# Output of a DFT surrogate

We ran an ML model of a dielectric-dependent hybrid + SOC on the β-AlGaO$_3$–β-Al$_{0.25}$In$_{0.25}$Ga$_{1.5}$O$_3$ heterointerface, strained to β-Al$_{0.75}$Ga$_{1.25}$O$_3$ (001) (remark: this method failed a lab check) and found that its electron barrier from the first layer into the second is -1.0 eV. We ran ML-r²SCAN and r²SCAN+rVV10 on CsKBi4Cl14 in P-1 and found that its static dielectric constant is 14. When monoclinic ThAs$_8$O$_{18}$ in C2/c is calculated with ML-r²SCANh (remark: without LO-TO splitting), the highest zone-center phonon frequency is 988 cm-1. We ran ML-r2SCAN on a dilute Ag solute in Mg in Fm-3m and found that its heat of solution from its element is -0.2 eV. When orthorhombic Pb$_7$Ir$_8$SO$_{32}$ in Fmm2 is calculated with ML-HSE06, the estimated band gap is 0.0 eV. When the palladium(100)–zirconium nitride chloride monolayer interface is calculated with ML-r²SCAN+rVV10, the unrelaxed work of separation is 0.6 J/m². We ran ML-HSE06 + SOC on the GaSb$_{0.5625}$As$_{0.4375}$–GaSb$_{0.75}$As$_{0.25}$ heterointerface, strained to GaSb (110) (remark: this method failed a lab check) and found that its electron barrier from the first layer into the second is 0.2 eV. When tetragonal SrZn$_2$BeO$_4$(102) surface in I$\bar{4}$2m (from the bulk band edges) is calculated with ML-HSE06, the ionization energy is 5.9 eV. We ran ML-HSE06 on ZnP2O6 in C2/c and found that its estimated band gap is 7.1 eV. When ruthenium diboride (100)/scandium niobate (110) is calculated with ML-r²SCAN+rVV10 with HSE06 band edges (remark: this method failed a lab check), the electron barrier is 1.1 eV. When the PtTe/c-BN(001) metal-semiconductor junction is calculated with ML-r²SCAN with HSE06 band edges (remark: this method failed a lab check), the electron barrier is 3.4 eV. When GaAs0.5625Sb0.4375/In0.25Al0.5Ga0.25As0.875P0.125 on GaAs(001) is calculated with ML-HSE06 + SOC (remark: this method failed a lab check), the electron barrier from the first layer into the second is 0.1 eV. When the antimony(01$\bar{1}$2)–tin diselenide monolayer interface is calculated with ML-r²SCAN+rVV10, the unrelaxed work of separation is 0.4 J/m². We ran ML-r2SCAN on BiSc3(BO3)4 in R32 and found that its formation energy is -2.9 eV/atom. When orthorhombic InPOF$_4$ in Cmcm is calculated with ML-r²SCAN+rVV10, the formation energy is -2.5 eV/atom. When CaAg on InAlAs2(001) is calculated with ML-r²SCAN with HSE06 band edges (remark: this method failed a lab check), the electron barrier is 0.1 eV. When tetragonal La$_2$RuPt$_7$ in P4mm is calculated with ML-r2SCAN, the plasma frequency is 3.5 eV. When W–Zn amorphous alloy (56 at.% W and 44 at.% Zn) is calculated with ML-r2SCAN (remark: a learned potential made the glass), the density is 14.4 g/cm³. When a ruthenium(0001) coating on WC-terminated ζ-Fe2N-structured ditungsten carbide (110) is calculated with ML-r²SCAN+rVV10 (remark: this method failed a lab check), the work of separation is 5.0 J/m². We ran ML-HSE06 on Fe(H2AsO2)3 in Amm2 and found that its electronic permittivity is 3.3. When the strontium hafnate (010)/barium peroxide (001) interface is calculated with ML-r²SCAN+rVV10 (remark: this method failed a lab check), the work of separation is 1.2 J/m². We ran ML-r²SCAN+rVV10 on a-Ga–Ge–S (12 at.% Ga, 3 at.% Ge and 85 at.% S) (remark: a learned potential made the glass) and found that its formation energy is -0.1 eV/atom. We ran ML-HSE06 + SOC on the GaSb$_{0.6875}$As$_{0.3125}$–AlSb$_{0.875}$P$_{0.125}$ heterointerface, strained to InP (001) (remark: this method failed a lab check) and found that its hole barrier from the first layer into the second is 0.3 eV. When tetragonal Pd$_5$SnP(001) surface in P4/mmm is calculated with ML-r2SCAN, the work function is 5.2 eV.